{"formula": "InHfTaO6", "sg": "P42nm", "case": "(201) surface, from the bulk band edges", "xc": "ML-DFT-r2SCAN", "ionization potential (IP) [eV]": 7.46}